Estimates, from a fitted model

For each compound: ML-estimated atomic volume [Å³]; ML-estimated thermal conductivity [W/(m K)]; ML-estimated highest Γ-point phonon frequency [cm⁻¹]
Sc5B3 (P63/mcm): 16.32 18 529
RbCd2Cl5: 27.4 0.78 278
Ce0.9Ho0.1WBrO4: 16.53 2.0 897
NdAl2ClO4: 13.71 4.1 840
F2 Na2 O7 Si2 Zn1 Zr1: 12.34 1.7 1040
Ag4 Al2 Gd3 Pb3: 22.6 12 225
MgSnSb2: 33.6 4.0 263
Au1 Cs1 S1: 32.8 0.79 335
Hg11 I16 Sb4 Tl4: 37.1 0.29 167
Ga1 Gd1 Ge4 O12 Rb2: 15.62 1.9 900
H2C6I1.96O0.04BrF: 18.17 1.9 2993
H6P4Cl6C3: 18.10 1.9 2723
As1 H7 Li2 Mg1 O8: 9.23 1.5 2933
B13 Pd1 Tb4: 11.10 19 990
As2 Ni1 Si3: 17.62 13 424
O9 Pr1 Ru2 Sm3 (P6_3/mmc, #194): 13.22 2.5 678
Ga2 Hf1 Mn1 (Pnma, #62): 15.88 13 268
CaH6C2Br4O4: 16.13 1.0 3139
Cs3RbAsClO4: 25.4 0.61 803
In3 Rh8: 15.24 21 229
Br11 Ta6: 26.6 2.5 273
Br5 Fe1 W1: 27.6 1.3 277
F8 Pt3: 13.35 3.4 596
Rb1 Ti1: 43.8 11 263